ML estimates for real and hypothetical materials

compound & functional & Ev(film) - Ev(substrate) [eV] \\
\hline
P-3m1 MgCl2(0001) on Fddd RuGa2(001), fit 2 & ML-r2SCAN+rVV10 with HSE06 band edges & -5.09 \\